Surrogate-model predictions

- bixbyite In2O3, H at an interstitial site next to one N atom in an interstitial position: ML-predicted HSE06 (remark: shallow levels aren't counted) +3/+2 level relative to the VBM 0.81 eV
- ferroelectric orthorhombic HfO2, complex of Li on the Hf site and interstitial C: surrogate HSE06 (remark: shallow levels aren't counted) thermodynamic charge transition level (-2/-3) from the valence band 4.07 eV
- zinc-blende AlAs, Ba on Al's site next to interstitial Ni: ML-HSE06 (remark: shallow levels aren't counted) (0/-1) level measured from the valence band maximum 1.02 eV
- InGaZnO4 in P2/m, As_O-Li_Zn pair, an ordered alloy: surrogate HSE06 (remark: shallow levels aren't counted) E(+4/+2) − E_VBM 1.33 eV